| Formula | Symmetry | Theory | Formation energy [eV atom⁻¹] |
|---|---|---|---|
| Mn2V2SnO12 | C2 | ML-r²SCAN | -1.90 |